# Approximate values from a learned model for possibly hypothetical materials

[ML-HSE06 + spin-orbit coupling] GaAs0.625Sb0.375/In0.25Al0.25Ga0.5Sb heterojunction, (110) orientation, at the in-plane lattice constant of InP (remark: this method failed a lab check): electron barrier from the first layer into the second = 0.37 eV
[ML-r2SCAN] In3Ga6B3Te2P6Se4 [P-1] (remark: without LO-TO splitting): highest zone-center phonon = 821 cm-1
[ML-r²SCAN+rVV10] monolayer GeS on 1T-TaS2: unrelaxed work of separation = 0.33 J/m²
[ML-r2SCAN] Zr2UGe3Se [P-42m]: bulk modulus = 103 GPa